{"compound": "KMgCl3·6H2O", "space_group": "C2/c", "system": "(11-1) surface", "method": "ML-r²SCAN", "adsorption energy of O by r2SCAN [eV]": 2.7}